# Predictions of a model fitted to DFT for possibly hypothetical materials (not simulated directly)

At the ML-r2SCAN+rVV10 level, monolayer Sb2Te3 on Ni(100) shows a unrelaxed work of separation of 2.68 J/m².
According to ML-DFT (r2SCAN), tetragonal ordered Mg0.25Cd0.75Te (space group I-42m, #121) (temperature: 300) has a mean lattice thermal conductivity with one isotope of each element at 300 K by the Boltzmann equation in r2SCAN of 4.5 W/(m K).
At the ML model of a dielectric-dependent hybrid+SOC level, β-AlGaO3/β-Ga2O3 on β-Al1.5In0.25Ga0.25O3(001) (remark: this method failed a lab check) shows a hole barrier from the first layer into the second of -0.11 eV.
At the ML-DFT (r2SCAN) level, Au in the Cu matrix (T = 700 K) shows a free energy of segregation to grain boundaries of -0.32 eV.
According to ML-DFT (r2SCAN), AuSc5S8 (space group R32) (at 300 K) has an isotopically pure lattice thermal conductivity of 1.34 W/(m K).
According to ML-DFT (r2SCAN), monoclinic ZnSiS3 (space group P2_1, #4) has an electronic permittivity by r2SCAN of 5.05.
According to ML-r2SCAN+rVV10 with HSE06 band edges, I4/m Hf5Te4(110) on F-43m ZnTe(110) (remark: this method failed a lab check) has an electron barrier of 0.88 eV.
At the ML-r2SCAN+rVV10 and HSE06 level, triclinic ordered Cs2InFeTe2.5S2.5 (space group P-1, #2) shows a static dielectric constant of 10.2.
At the ML-hybrid DFT (HSE06) level, orthorhombic Au2Ge (space group Pnma, #62) shows a predicted band gap of 0.00 eV.
At the ML-hybrid DFT (HSE06) level, orthorhombic Mg4La3Ba (space group Pmmm, #47) shows a predicted band gap of 0.00 eV.
According to ML-r2SCAN+rVV10, the (001) surface of MgLiN (space group I-4c2) has an ionization energy of 3.27 eV.
According to ML-hybrid DFT (HSE06), orthorhombic W2O11P2 (space group Pnnm, #58) has a predicted band gap of 3.80 eV.
At the ML-r2SCAN with HSE06 band edges level, a lanthanum-for-yttrium substitution (La_Y) in monoclinic YSrF5 (space group C2/c, #15) (remark: further charges may be stable) shows a transition level above valence band (0/-1) of 8.82 eV.
At the ML-DFT (r2SCAN) level, the Hf2Si/InAlP2(110) interface shows an interface energy of 0.62 J/m².
According to ML-r2SCAN with HSE06 band edges, the WRh3/β-Ga2O3(001) interface (remark: this method failed a lab check) has an electron barrier of 0.91 eV.
At the ML-hybrid DFT (HSE06) level, triclinic WLiCl6 (space group P1, #1) shows a predicted band gap of 1.40 eV.
According to ML-hybrid DFT (HSE06), monoclinic Lu2Ca3Si3O12 (space group Pm, #6) has an electronic permittivity of 2.95.
According to ML-DFT (r2SCAN), the (001) surface of monoclinic Ga4Yb3Ge6 (space group C2/m, #12) has a work function of 4.43 eV.
According to ML-hybrid DFT (HSE06), interstitial H in Bi2P4O13 (space group C2/c) (remark: further charges may be stable) has a transition level above valence band (+1/0) of 4.17 eV.
At the ML-HSE06+SOC level, the interface of Zn0.75Mg0.25Se0.25Te0.75 with InAs grown on In0.125Al0.875Sb(001) (remark: this method failed a lab check) shows a hole barrier from the first layer into the second of -0.36 eV.
At the ML-r2SCAN+rVV10 level, a-Si0.63La0.37O0.85N0.64 (remark: a learned potential made the glass) shows a formation energy of -2.46 eV/atom.
At the ML-r2SCAN on a learned potential's paths level, vacancy-mediated zirconium self-diffusion in hexagonal SnRuZr (space group P-62m, #189) (path: the easiest) shows a migration barrier of 2.47 eV.
At the ML-RPBE level, the (211) surface of tetragonal Fe2B (space group I4/mcm, #140) shows an adsorption energy of N by RPBE of -0.67 eV.
According to ML-r2SCAN+U, rhombohedral W3SnCu2O8 (space group R-3m, #166) (calculated at 300 K) has an isotopically pure lattice thermal conductivity of 2.65 W/(m K).